Predictions of a model fitted to DFT for materials that may not exist (not simulated directly):

1. SrCd3F8 in Cm: ML-DFT-r2SCAN (remark: without LO-TO splitting) ω_max(Γ) 419 cm⁻¹
2. Ni2Sn in Pnma: ML-DFT-r2SCAN (remark: without LO-TO splitting) ω_max(Γ) 254 cm⁻¹
3. LaBi3O6 in P2/c: ML-DFT-r2SCAN (remark: without LO-TO splitting) ω_max(Γ) 596 cm⁻¹
4. Zn(NH2)Cl in R3m: ML-DFT-r2SCAN (remark: without LO-TO splitting) ω_max(Γ) 3621 cm⁻¹
5. LaCoB3O7 in Cmme: ML-r²SCANh (remark: without LO-TO splitting) ω_max(Γ) 1164 cm⁻¹
6. PrZr₃GaW₂N₁₀ in P2₁/m: ML-r²SCANh (remark: without LO-TO splitting) ω_max(Γ) 963 cm⁻¹
7. AcZrNbO₆ in P2/m: ML-PBE0 (remark: without LO-TO splitting) ω_max(Γ) 788 cm⁻¹
8. ZrFeIrGa in F4̄3m: ML-DFT-r2SCAN (remark: without LO-TO splitting) ω_max(Γ) 229 cm⁻¹
9. AgInSiTe₄ in I4̄: ML-DFT-r2SCAN (remark: without LO-TO splitting) ω_max(Γ) 342 cm⁻¹
10. CaLaAsTe in P42/mmc: ML-r²SCAN+rVV10 (remark: without LO-TO splitting) ω_max(Γ) 195 cm⁻¹
11. La₃BiO in Pm3̄m: ML-DFT-r2SCAN (remark: without LO-TO splitting) ω_max(Γ) 277 cm⁻¹
12. BaYAuSe₃ in C2/m: ML-r²SCAN+rVV10 (remark: without LO-TO splitting) ω_max(Γ) 201 cm⁻¹